Estimates, from a fitted model

For each compound: ML-estimated stiffness coefficient C11 [GPa]; ML-estimated volume per atom [Å³]
K3NaCr1.8Mn0.2O8: 55 15.97
Mn2SnO3.9S0.1: 209 12.25
Pr1.9Sm0.1O3 (praseodymium samarium oxide) (P-3m1, trigonal): 216 16.02
Ca3Al2Si2.7Ge0.3O12: 319 10.37
Zn3GeTe3Se: 70 27.2
I4/mmm Li2GdB2C: 212 12.06
K0.2Na0.8F (potassium sodium fluoride): 90 13.81
CeGa12Rh4 intermetallic: 185 16.69
Pb0.43Bi0.57 intermetallic: 56 32.2
Mo3Sb5.27Te1.73: 182 22.4
Hg4Si3O9Cl2: 133 15.03
Ba3Gd2I3F9: 78 21.5
Pr0.4Ce0.6 intermetallic: 35.5 34.3
Ti2Mg6GeSi4: 157 18.35
Mo3Sb5.6Te1.4: 178 22.5
Cd2Sn intermetallic: 67 25.5